Machine-learning estimates, not calculations

| Compound | Functional | Ideal work of separation [J/m^2] |
|---|---|---|
| Cu2CdGeSe4 (001) on KMgF3 (110) | estimated r2SCAN+rVV10 | 0.35 |